Machine-learning estimates, not calculations

According to ML-predicted HSE06, a Na interstitial beside C replacing a Ge atom in diamond-cubic Ge has an equilibrium binding energy at the conduction band's bottom of -0.13 eV.

At the ML-HSE06 level, a nearest-neighbor pair of tin on the aluminum site and substitutional silicon on the aluminum sublattice in α-Al2O3 (remark: shallow levels aren't counted) shows a position of the +2/0 level above the VBM of 5.28 eV.

According to estimated HSE06, a complex of a P atom occupying a Hf site and W on the Hf site in monoclinic HfO2 has a binding energy of the pair in charge state -2 of 0.18 eV.

At the surrogate HSE06 level, the Sc-on-B substitution paired with interstitial Cl at nearest-neighbour distance in cubic BN (remark: shallow levels aren't counted) shows a ε(+1/0) − E_V of 3.6 eV.

According to estimated r2SCAN, interstitial manganese diffusion in SiC (P63mc) (4H, charge +1) has a migration barrier of 3.27 eV.

According to surrogate HSE06, the 1NN complex of the Zn-on-Si substitution with the Mg_Si substitutional defect in β-Si3N4 (remark: shallow levels aren't counted) has a 0/-1 charge-state transition energy above the VBM of 0.82 eV.

At the surrogate HSE06 level, a single Mn atom replacing Al and the Cl-on-N substitution on neighbouring sites in wurtzite AlN shows a neutral complex dissociation energy of 3.99 eV.

According to estimated HSE06, Cd on Ga's site next to interstitial Mn in wurtzite GaN (remark: shallow levels aren't counted) has a transition level above valence band (+1/0) of 2.18 eV.